Machine-learning estimates, not calculations

Pm-3m HfRu(111) on Pm-3m HoMg(100); ML-predicted r²SCAN+rVV10; work of separation W_sep: 3.7 J/m^2
P42/mnm TaO2(110) on P6/mmm LaCu2(0001); ML-predicted r²SCAN+rVV10; work of separation W_sep: 2 J/m^2
cubic TiRu(110)/body-centered cubic W(110) stack; ML-predicted r²SCAN+rVV10; work of separation W_sep: 6.5 J/m^2
FeB-type TiB(001)/cubic YH2(110) stack; ML-predicted r²SCAN+rVV10; work of separation W_sep: 2.1 J/m^2
SiO2(001) [P41212]/rhombohedral NaHF2(01-12) stack; ML-predicted r²SCAN+rVV10; work of separation W_sep: 1.5 J/m^2
V(110) on TaN(001) (rock salt structure); ML-predicted r²SCAN+rVV10 (remark: this method has passed no lab check, and failed one on pairs that react); work of separation W_sep: 3.9 J/m^2
TiSi2(021) [Cmcm]/rhombohedral RbTmS2(0001) stack; ML-predicted r²SCAN+rVV10 (remark: this method failed a lab check: work of separation); work of separation W_sep: 0.3 J/m^2
anti-ThCr2Si2-type Gd2BiO2(103)/cubic TaC(100) stack; ML-predicted r²SCAN+rVV10; work of separation W_sep: 1.5 J/m^2
hexagonal Zr(0001)/orthorhombic PtGe(001) stack; ML-predicted r²SCAN+rVV10; work of separation W_sep: 3.7 J/m^2
tetragonal Ti3Ge(101)/hexagonal V2AlC(0001) stack; ML-predicted r²SCAN+rVV10; work of separation W_sep: 4.4 J/m^2
hexagonal Sc2O2S(0001)/monoclinic ZnV2O6(001) stack; ML-predicted r²SCAN+rVV10; work of separation W_sep: 1 J/m^2
Fm-3m Cu(110) on Pnma SrCaGe(100); ML-predicted r²SCAN+rVV10 (remark: this method failed a lab check: work of separation); work of separation W_sep: 1.7 J/m^2
Pm-3m MgAu(110) on I41/amd TiO2(101); ML-predicted r²SCAN+rVV10 (remark: this method failed a lab check: work of separation); work of separation W_sep: 1 J/m^2
monoclinic LaTaO4(100)/hexagonal Si3N4(10-10) stack; ML-predicted r²SCAN+rVV10; work of separation W_sep: 2.5 J/m^2
cubic LaMg2(100)/WC-type ZrTe(10-10) stack; ML-predicted r²SCAN+rVV10; work of separation W_sep: 1.3 J/m^2
hexagonal Nb2AlC(0001)/cubic Mg2Si(111) stack; ML-predicted r²SCAN+rVV10 (remark: this method failed a lab check: work of separation); work of separation W_sep: 2.5 J/m^2